Estimates, from a fitted model

Columns: ML-estimated highest phonon frequency [cm⁻¹]; ML-estimated melting point T_m [K]; ML-estimated total thermal conductivity [W/(m K)]; ML-estimated enthalpy of formation from the elements [eV per atom]; ML-estimated bulk modulus [GPa]
RbMo3O9 = 1000, 1051, 2.19, -2.0, 46.8
Ta2ZnSn4O11 = 840, 1260, 1.69, -2.2, 56
AlAgTiH2O5 = 2100, 1118, 2.00, -2.2, 93
Ga(SAg)3 = 370, 1010, 0.343, -0.40, 45.6
BaFePO4F = 1100, 1428, 1.88, -2.8, 77
RbNbSi3O9 (P-6c2) = 1200, 1630, 2.42, -3.0, 75
Cs3RuO8 = 970, 741, 1.01, -1.1, 21.7
Mg4ZnGe2S9 = 440, 1318, 1.83, -1.2, 58
Gd4H6O9 = 2600, 1335, 3.07, -2.6, 90
Ba2CaOsMn6 = 290, 1191, 1.57, -0.01, 48.7
HfI2 = 190, 1246, 2.77, -0.9, 27.7
CsIrC2 = 1700, 1298, 5.5, 0.02, 41.1
KI0.99Cl0.01 = 110, 942, 2.29, -1.7, 12.3
Cs2NaInCl5.7O0.3 = 370, 888, 0.75, -2.0, 22.8
C4SO2F4 = 2000, 302, 1.52, -1.0, 8.0
Ho2W2C3 = 810, 2439, 16.7, -0.46, 185
Cs2AgHoCl6 = 290, 972, 0.466, -2.2, 26.6
Li2CuTe2O8 = 820, 1183, 3.41, -1.5, 84
SrSiCO5 = 1500, 1328, 2.16, -2.7, 88
CsDyF4 = 440, 1209, 1.73, -4.0, 42.6
F = 1100, 78.0, 2.33, -0.22, 4.01
Ca0.8Cd0.2CO3 = 1500, 1321, 1.99, -2.3, 80
EuIn2Cl8 = 300, 660, 0.82, -1.7, 20.3
La2MgSnS6 = 370, 1482, 1.17, -1.7, 71
Tl2TcCl6 = 350, 766, 0.70, -1.1, 21.7
Ti3SnSi2 = 440, 1825, 9.4, -0.67, 130
Ba0.99Ca0.01SnF4 = 460, 865, 1.08, -3.2, 29.4
Ca2Sn4Ge5 = 210, 807, 17.4, -0.32, 55
CsYO2 = 470, 2031, 2.41, -3.0, 85
SrSb2Te4 (R-3m) = 160, 976, 0.81, -0.58, 34.8
NaNi0.91Sn1.09O4 = 700, 1549, 4.42, -1.7, 119
SnAg(PS3)2 = 570, 857, 1.08, -0.33, 26.5